Machine-learning estimates, not calculations

Formula & Method & Remark & Result \\
\hline
tetragonal MgSiAs$_2$(101) with a fcc Al(110) overlayer & estimated r2SCAN+rVV10 & this method failed a lab check: work of separation & interface separation energy 1.12 J/m² \\
bcc K(100) with a cubic AcH$_2$(111) overlayer & estimated r2SCAN+rVV10 & - & interface separation energy 0.36 J/m² \\
orthorhombic NiGe(001) with a fluorite-type PtIn$_2$(110) overlayer & estimated r2SCAN+rVV10 & - & interface separation energy 1.89 J/m² \\
rock-salt KH(100) with an orthorhombic RuAs$_2$(101) overlayer & estimated r2SCAN+rVV10 & - & interface separation energy 0.73 J/m² \\
trigonal MgBe$_2$N$_2$(0001) with a tetragonal Hf$_2$Si(211) overlayer & estimated r2SCAN+rVV10 & this method failed a lab check: work of separation & interface separation energy 1.45 J/m² \\
Cmcm TaB(010) on Pnma YCuS2(100) & estimated r2SCAN+rVV10 & this method failed a lab check: work of separation & interface separation energy 1.91 J/m² \\
P63/mmc Hf3Al3C5(0001) on R-3c InF3(01-12) & estimated r2SCAN+rVV10 & this method failed a lab check: work of separation & interface separation energy 3.08 J/m² \\
Ce(111) deposited on C40-structured NbSi$_2$(11$\bar{2}$1) & estimated r2SCAN+rVV10 & this method has passed no lab check, and failed one on pairs that react & work of interfacial separation per unit area 3.12 J/m² \\
Fm-3m RbCl(110) on F-43m GaN(110) & estimated r2SCAN+rVV10 & - & interface separation energy 0.7 J/m² \\
R-3m MgAl2Se4(0001) on Fm-3m CaF2(111) & estimated r2SCAN+rVV10 & - & interface separation energy 0.32 J/m² \\
bcc V(110) with a cubic LaTe(100) overlayer & estimated r2SCAN+rVV10 & - & interface separation energy 1.99 J/m² \\
CuAu(101) on TiSi2(001) (C54 structure) & estimated r2SCAN+rVV10 & this method has passed no lab check, and failed one on pairs that react & work of interfacial separation per unit area 2.84 J/m² \\